Machine-learning estimates for materials that may not exist (not calculations).

Zr$_2$Ga on top of β-Ga$_2$O$_3$(100)
functional: ML-r2SCAN with HSE06 band edges
remark: this method failed a lab check
φ$_{Bn}$: 0.11 eV

Ge–Si–Sb–Te glass (14 at.% Ge, 53 at.% Si, 17 at.% Sb and 16 at.% Te)
functional: ML-HSE06 hybrid DFT
remark: a learned potential made the glass
estimated bandgap without tail states: 1.53 eV

interface between In(101) and SrO-terminated SrTiO$_3$(001)
functional: ML-r2SCAN+rVV10 with HSE06 band edges
φ$_{Bn}$: 0.54 eV

PtGa$_2$ on top of Si(111)
functional: ML-r2SCAN with HSE06 band edges
remark: this method failed a lab check
φ$_{Bn}$: 0.75 eV